Estimated by a model fitted to DFT

[ML-predicted HSE06 hybrid DFT] 3C-carborundum in F-43m, carbon antisite on the silicon site paired with interstitial vanadium: binding energy (positive if they attract) (C_Si(0) + vanadium_i(+3) → C_Si–vanadium_i(+3)) = 1.91 eV
[ML-predicted HSE06] wurtzite AlN, As on N's site next to P on N's site: fixed-charge binding energy for As_N(+1) + P_N(0) → As_N–P_N(+1) = 0.55 eV
[ML-estimated HSE06] B4 ZnO, Sc on the Zn site paired with Te replacing an O atom: binding energy (attraction positive) for Sc_Zn(+1) + Te_O(+1) → Sc_Zn–Te_O(+2) = -0.3 eV
[ML-predicted HSE06] 2H-MoS2 in P63/mmc, Sn_Mo-W_Mo pair: binding energy (positive if they attract) (between neutral defects) = -0.16 eV
[ML-estimated HSE06] zinc-blende SiGe in F-43m, P substituting for Ge in the first coordination shell of the As-on-Ge substitution, an ordered alloy: stabilization energy of the pair in As_Ge(+1) + P_Ge(+1) → As_Ge–P_Ge(+2) = -0.33 eV
[ML-predicted HSE06] α-Al2O3, Zn on the Al sublattice immediately neighbouring one Sc atom in place of a host Al atom: charge-neutral pair binding energy = 0.2 eV
[estimated HSE06] monoclinic ZrO2, nearest-neighbour configuration of the Cd-on-Zr substitution and F at an interstitial site: association energy for Cd_Zr(-2) + F_i(-1) → Cd_Zr–F_i(-3) = -0.06 eV
[ML-HSE06] hexagonal La2O3, Al at a La site next to substitutional Zn on the La sublattice: binding energy (positive if they attract) (Al_La(+1) + Zn_La(+1) → Al_La–Zn_La(+2)) = 0.44 eV
[ML-HSE06] cubic Sc2O3 in Ia-3, Na at a site normally held by Sc in the first coordination shell of the Mo_Sc substitutional defect: binding energy, neutral complex from neutral partners = 5.92 eV
[surrogate HSE06] C in Fd-3m, S_C-Cl_i complex: complex binding energy, S_C(0) + Cl_i(0) → S_C–Cl_i(0) = 2.31 eV
[ML-predicted HSE06] α-quartz SiO2, Br_O-Y_Si pair: charge-conserving binding energy for Br_O(-1) + Y_Si(-1) → Br_O–Y_Si(-2) = 0.09 eV
[ML-predicted HSE06] cubic BN, Cu interstitial paired with an O_i interstitial: equilibrium binding energy at mid-gap = 0.83 eV